Machine-learning estimates, not calculations

Formula & Theory & Remark & Ideal work of separation [J/m^2] \\
\hline
NbPd₃(112)/Er(101̄0) interface & ML-estimated r²SCAN+rVV10 & - & 3.5 \\
Pnma NiGe(101) on P4/mbm YB4(110) & ML-estimated r²SCAN+rVV10 & - & 2.9 \\
Ni₃Sn₄(100)/La₂O₂Se(011̄1) interface & ML-estimated r²SCAN+rVV10 & this method failed a lab check: work of separation & 1.3 \\
P-3m1 PtTe2(0001) on F-43m NiMnSb(111) & ML-estimated r²SCAN+rVV10 & - & 1.9 \\
Ti₂O₃(112̄0)/GeSe(100) interface & ML-estimated r²SCAN+rVV10 & this method failed a lab check: work of separation & 0.6 \\
Ni₃P(110)/LaOCl(001) interface & ML-estimated r²SCAN+rVV10 & this method failed a lab check: work of separation & 0.5 \\
Cu₂ZnSnS₄(001)/NaYS₂(101̄4) interface & ML-estimated r²SCAN+rVV10 & - & 1 \\
Pd(111) bonded to MoSi-terminated A15-structured Mo₃Si(001) & ML-estimated r²SCAN+rVV10 & this method has passed no lab check, and failed one on pairs that react & 4.6 \\